Machine-learning estimates, not calculations

{"compound": "α-Al2O3", "system": "complex of Ge substituting for Al and a Ta_Al substitution", "method": "ML-estimated HSE06", "binding energy (positive if they attract) (Ge_Al(-1) + Ta_Al(-1) → Ge_Al–Ta_Al(-2)) [eV]": 1.09}
{"compound": "InGaZnO4", "system": "+3 state of Y_i, ordered crystalline", "method": "estimated r2SCAN", "kinetic barrier to long-range diffusion [eV]": 1.42}
{"compound": "beta-Si3N4", "space_group": "P63/m", "system": "Fe on Si's site next to Zr on Si's site", "method": "ML-HSE06", "remark": "shallow levels aren't counted", "CBM-referenced depth of ε(-2/-3) [eV]": 0.33}
{"compound": "zinc-blende GaAs", "system": "As_Ga-Li_i complex", "method": "ML-predicted HSE06", "binding energy of the neutral pair [eV]": 0.32}
{"compound": "wurtzite GaN", "system": "silicon atom occupying a gallium site beside chlorine in place of one nitrogen atom", "method": "surrogate HSE06", "binding energy (positive if they attract) (Fermi level at the conduction band's bottom) [eV]": 0.13}
{"compound": "β-Ga2O3", "space_group": "C2/m", "system": "Mg on Ga's site next to interstitial C", "method": "ML-HSE06", "remark": "shallow levels aren't counted", "ε(0/-1) above the valence band maximum [eV]": 3.75}
{"compound": "4H-SiC", "space_group": "P63mc, No. 186", "system": "interstitial vanadium diffusion, +2 charge state", "method": "ML-estimated r2SCAN", "migration barrier [eV]": 2.91}
{"compound": "BN", "space_group": "F-43m", "system": "nearest-neighbor pair of a vacant B site and Y replacing a B atom", "method": "ML-estimated HSE06", "neutral-state association energy [eV]": 2.24}
{"compound": "monoclinic ZrO2", "system": "interstitial Ti atoms with charge 0", "method": "ML-r2SCAN", "migration barrier [eV]": 2.51}
{"compound": "C-type Y2O3", "system": "N substituting for O in the first coordination shell of Li occupying one Y site", "method": "estimated HSE06", "remark": "shallow levels aren't counted", "+4/+3 thermodynamic level (from VBM) [eV]": 0.64}
{"compound": "HfSiO4", "space_group": "I41/amd", "system": "Y on the Hf site beside P replacing a Hf atom", "method": "surrogate HSE06", "binding energy for all-neutral constituents [eV]": 5.1}
{"compound": "alpha-Ge", "system": "complex of ruthenium in place of one germanium atom and an extra, interstitial copper atom", "method": "ML-estimated HSE06", "binding energy (positive if they attract) (Ru_Ge(+1) + Cu_i(+1) → Ru_Ge–Cu_i(+2)) [eV]": 0.04}